{"formula": "P63/mmc LiO(10-12) on Fd-3m Si(111), fit 3", "xc": "ML-r2SCAN+rVV10 with HSE06 band edges", "valence-band offset (film minus the substrate) [eV]": -1.92}
{"formula": "WSe2(0001)/Cu2ZnSnSe4(100) stack", "xc": "ML-r2SCAN+rVV10 with HSE06 band edges", "valence-band offset (film minus the substrate) [eV]": 0.59}
{"formula": "Fm-3m SrTe(100) on F-43m BeSe(110), fit 2", "xc": "ML-r2SCAN+rVV10 with HSE06 band edges", "valence-band offset (film minus the substrate) [eV]": 1.19}
{"formula": "Ca2SiO4(010)/Ca4P2O(001) stack, lattice match 2", "xc": "ML-r2SCAN+rVV10 with HSE06 band edges", "valence-band offset (film minus the substrate) [eV]": -3.59}
{"formula": "Ba5Nb4O15(0001)/ZnCN2(100) stack", "xc": "ML-r2SCAN+rVV10 with HSE06 band edges", "valence-band offset (film minus the substrate) [eV]": -0.58}
{"formula": "LiH(100)/hexagonal MoS2(0001) stack", "xc": "ML-r2SCAN+rVV10 with HSE06 band edges", "valence-band offset (film minus the substrate) [eV]": 0.40}
{"formula": "Y2O3(110)/tetragonal HgF2(001) stack", "xc": "ML-r2SCAN+rVV10 with HSE06 band edges", "valence-band offset (film minus the substrate) [eV]": 1.09}
{"formula": "BiO2(001)/HgCdTe2(112) [zincblende (110)] stack, lattice match 3", "xc": "ML-r2SCAN+rVV10 with HSE06 band edges", "valence-band offset (film minus the substrate) [eV]": -2.07}
{"formula": "Fm-3m SrSe(100) on I-42d AgGaS2(101)", "xc": "ML-r2SCAN+rVV10 with HSE06 band edges", "valence-band offset (film minus the substrate) [eV]": 0.10}
{"formula": "trigonal GeO2(10-11)/hexagonal CuAlO2(10-10) stack", "xc": "ML-r2SCAN+rVV10 with HSE06 band edges", "valence-band offset (film minus the substrate) [eV]": -2.88}
{"formula": "RbLuSe2(0001)/CrN(100) stack", "xc": "ML-r2SCAN+rVV10 with HSE06 band edges", "valence-band offset (film minus the substrate) [eV]": 1.22}
{"formula": "AgInS2(110)/Sr3SiO(100) stack", "xc": "ML-r2SCAN+rVV10 with HSE06 band edges", "valence-band offset (film minus the substrate) [eV]": -1.38}
{"formula": "AlP(111)B/CdBr2(0001) [4H polytype] stack, lattice match 2", "xc": "ML-r2SCAN+rVV10 with HSE06 band edges", "valence-band offset (film minus the substrate) [eV]": 2.85}
{"formula": "InAs(110)/NaCl(100) stack", "xc": "ML-r2SCAN+rVV10 with HSE06 band edges", "valence-band offset (film minus the substrate) [eV]": 3.07}
{"formula": "I41/amd Mg2NF(001) on P21/m PbTi3O7(001)", "xc": "ML-r2SCAN+rVV10 with HSE06 band edges", "valence-band offset (film minus the substrate) [eV]": 0.85}
{"formula": "hexagonal MoTe2(0001)/Bi2Te3(0001) stack", "xc": "ML-r2SCAN+rVV10 with HSE06 band edges", "valence-band offset (film minus the substrate) [eV]": 0.21}